# Approximate values from a learned model for materials that may not exist

Hf2Pr2O7 (I4_122, #98) | ML-DFT-r2SCAN | vibrational frequency with the highest IR intensity 359 cm⁻¹
Zn2Pt2Pd (Immm) | ML-DFT-r2SCAN | ρ × λ (worst axis) 15.2 ×10⁻¹⁶ Ω m²
LuSb3S6 (P2_1/m, #11) | ML-r²SCAN+SOC | conduction-band spin splitting 0.0 meV
Pd2ThBa6O12 (P-42m, #111) | ML-DFT-HSE06 | αe 49.0 Å³ per formula unit
IrSr6N (C2/m, #12) | ML-r²SCAN+rVV10 | μ0M 0.018 T
film of tetragonal MgF2(110) on rhombohedral SnSb2Te4(0001) | ML-r²SCAN+rVV10 with HSE06 band edges | conduction band offset Ec(MgF2) − Ec(SnSb2Te4) 2.88 eV
Pt2La3Ca (Pmc2_1, #26) | ML-DFT-r2SCAN | reflectance R(λ_dip) 30.0 %
Mg2SrBaSb2O (I4mm, #107) | ML-r²SCAN+rVV10 and r²SCAN | hole polaron binding energy 31 meV
GaHfScBaSe6 (Pc, #7) | ML-HSEsol | predicted smallest direct band-gap energy Eg,dir 1.96 eV
Mg2La (P6/mmm, #191) | ML-DFT-r2SCAN | average interband dielectric loss factor ε″ over the 800–2500 nm band 43.6
MgAgAs-type PbAuY | ML-DFT-r2SCAN | r2SCAN-calculated gap in the absence of spin-orbit effects 0.12 eV
GaRhNi2La4 (R-3m, #166) | ML-DFT-r2SCAN | ratio of absorption cross-section to particle volume for a small sphere suspended in water at wavelengths of 400 to 700 nm 15.4 μm²/μm³
Ru3V2Ge5 (Ibam, #72) | ML-DFT-r2SCAN | net magnetization 0.000 μB/atom
Mo2Sr3Ba3N8 (Cc, #9) | ML-DFT-r2SCAN | stabilisation energy of the electron polaron 129 meV
Sm4PoTeN4 (R-3c, #167) | ML-DFT-r2SCAN | frequency of the highest longitudinal optical (LO) mode at the Γ point 600 cm⁻¹
Mg6SiO8 (F-43m), (100) surface | ML-DFT-r2SCAN | direction-averaged surface stress (tensile positive) 2.23 N/m
Cu3MgSe3 (R-3, #148) | ML-DFT-r2SCAN | absorptive part ε2 of the complex permittivity for 633 nm light 1.0
Hg3Rh2Sr2 (C2/m, #12) | ML-DFT-r2SCAN | imaginary dielectric function ε2 (interband only) at 2 eV 14.3
U2Sr3PIO10 (Cmcm, #63) | ML-r²SCAN+U shifted to the HSE06 gap | Abbe value 20.2
Mg2SrSi2 (I4/mmm, #139) | ML-DFT-r2SCAN | lattice vibrational free energy at 298 K -3 meV atom⁻¹
Y3Mg3RuPdCu (Cmcm) | ML-DFT-r2SCAN | ρλ along the most favorable axis 13.6 ×10⁻¹⁶ Ω m²
Bi2SbMoO7 (I-4m2, #119) | ML-r²SCAN+U | energy width of the spin-wave spectrum 8.9 meV
BaRaSi2Mo4O18 (P-1), at 300 K | ML-DFT-r2SCAN | thermal-conductivity-weighted median phonon group velocity 1.82 km/s
Ru3ZrMg2 (P4/mmm, #123) | ML-DFT-r2SCAN | spectral reflectance R(λ) at 650 nm 48.1 %
Au8Cd2CrMg4Ca (R-3m, #166) | ML-DFT-r2SCAN | spectral reflectance R(λ) at 450 nm 73.1 %
IrRu3 (P6_3/mmc, #194) | ML-DFT-r2SCAN | interconnect figure of merit ρλ 5.54 ×10⁻¹⁶ Ω m²
ZrNiRuAl (F-43m) | ML-DFT-r2SCAN | imaginary dielectric function ε2 (interband only) at 2 eV 15.3
Au3Ni4Zr2 (C2/m, #12) | ML-DFT-r2SCAN | spectral reflectance R(λ) at 450 nm 54.5 %
PrSb7O19 (P-6c2, #188) | ML-DFT-r2SCAN (remark: 4f levels left out) | predicted smallest direct band-gap energy Eg,dir 2.27 eV
K4MgP14 (C2/c) | ML-DFT-r2SCAN | width of the largest phonon bandgap 59 cm⁻¹
TaCo3SiNi7 (P2/m, #10) | ML-DFT-r2SCAN | ν 0.316
Ga3ZnCa4 (Pmm2, #25) | ML-DFT-r2SCAN | E_coh 2.71 eV/atom